{"compound": "ScSb on 6H-SiC(000-1)", "method": "ML-r2SCAN with HSE06 band edges", "remark": "this method failed a lab check", "n-type Schottky barrier [eV]": 1.54}
{"compound": "Sr5Ge2N6", "space_group": "C2/c", "method": "ML-DFT-r2SCAN", "B0 [GPa]": 78}
{"compound": "In₀.₅Ga₀.₅As₀.₆₂₅P₀.₃₇₅/In₀.₉₃₇₅Al₀.₀₆₂₅As₀.₁₈₇₅P₀.₈₁₂₅ heterojunction grown on InP(001)", "method": "ML-HSE06 + SOC", "remark": "this method failed a lab check", "valence-band offset (In₀.₅Ga₀.₅As₀.₆₂₅P₀.₃₇₅ minus In₀.₉₃₇₅Al₀.₀₆₂₅As₀.₁₈₇₅P₀.₈₁₂₅) [eV]": 0.27}
{"compound": "PrAsO4", "space_group": "I41/a", "system": "(001) surface", "method": "an ML model of the study of adsorption in HSE06+D4 (starting from r2SCAN's structures)", "HSE06-D4 adsorption energy of H₂O [eV]": -1.00}
{"compound": "cubic C (100)/rhombohedral CaCN₂ (011̄2) heterointerface", "method": "ML-r2SCAN+rVV10 with HSE06 band edges", "valence-band offset (C minus CaCN₂) [eV]": 1.09}
{"compound": "hexagonal scandium palladium antimonide (Sc₆PdSb₂)", "space_group": "P6̄2m", "system": "(112̄1) slab", "method": "ML-DFT-r2SCAN", "work function Φ [eV]": 3.47}
{"compound": "cubic Cd₄SeTe₃(211) surface", "space_group": "P4̄3m", "method": "ML-r2SCAN+rVV10", "surface energy [J/m^2]": 0.52}
{"compound": "Pm-3m ThTe(100) on Fm-3m NiO(100)", "method": "ML-r2SCAN+rVV10", "remark": "this method failed a lab check", "ideal work of separation [J/m^2]": 3.56}
{"compound": "cubic neodymium telluride (Nd₂Te₃)", "space_group": "I4̄3m", "method": "ML-r2SCAN+rVV10", "κL (avg., isotopically pure, 300 K, r2SCAN-BTE) [W m⁻¹ K⁻¹]": 1.13}
{"compound": "rhombohedral strontium hafnium nitride (SrHfN₂)", "space_group": "R3̄m", "system": "chromium incorporated on the nitrogen sublattice", "method": "ML-r2SCAN with HSE06 band edges", "remark": "further charges may be stable", "(+/0) level relative to the valence band maximum [eV]": 0.96}
{"compound": "amorphous Al87P13 oxide", "method": "ML-r2SCAN+rVV10", "remark": "a learned potential made the glass", "formation energy [eV/atom]": -3.10}
{"compound": "orthorhombic scandium indium selenide (ScInSe₃)", "space_group": "Fddd", "system": "(010) slab", "method": "ML-r2SCAN+rVV10", "surface energy [J/m^2]": 0.47}